Neural-network predictions for possibly hypothetical materials.

Within ML-DFT-r2SCAN, C₇HfMo₄W₂ (101̄1) (R3m, No. 160) is found to have a surface energy of 2.97 J/m2.

Within ML-r2SCAN+rVV10 with HSE06 band edges, the interface between Ru(0001) and BaF₂(111) (fluorite structure) is found to have an electron barrier of 3.39 eV.

Within ML-DFT-r2SCAN, Cu and N on each other's sites in CuN2 (Ibam) (charge: 0) is found to have an energy to exchange two nearby atoms of 3.09 eV.

LaFeIn4 (Cmcm) was studied in ML-DFT-r2SCAN, where its shear modulus equals 32.0 GPa.

Within ML-DFT-r2SCAN, Ge₃HoNi₅ (Pnma, No. 62) is found to have a plasma frequency of 2.63 eV.

NaCrTe2 (P63mc) was studied in ML-r2SCAN+rVV10, quasi-harmonic to first order, where its mean linear thermal expansion at 300 K by r2SCAN equals 18.0 10⁻⁶/K.

Within ML-DFT-r2SCAN, Fe₅Ge₇Nb₇Ta₂ (R32, No. 155) is found to have a plasma frequency of 1.67 eV.

Within ML-DFT-r2SCAN, a crystalline Nb₃Ti gate on amorphous HfO₂ (remark: a learned potential made the glass) is found to have a unrelaxed work of separation of 3.32 J/m².

Within ML-r2SCAN+rVV10, a HfN(100) contact to TiS₃ monolayer is found to have a unrelaxed work of separation of 3.55 J/m².

amorphous Ca31As16Te33Se20 was studied in ML-r2SCAN+rVV10 (remark: a learned potential made the glass), where its Young's modulus equals 28.8 GPa.

Within ML-r2SCAN+rVV10, C₆H₇NO₂ (P1̄, No. 2) is found to have an electron effective mass of 4.9 m_e.

Within an ML model of the study of adsorption in HSE06 (starting from r2SCAN's structures), O₄ScTa (101̄) (C2/m, No. 12) is found to have an adsorption energy of OH by HSE06 of 2.06 eV.